GaO4Ta (#13), H interstitial defect (H_i); an ML model of the study of a defect (r2SCAN, against HSE06's band edges) (remark: further charges may be stable); mid-gap defect formation energy in the most favourable chemical-potential limit: 0.15 eV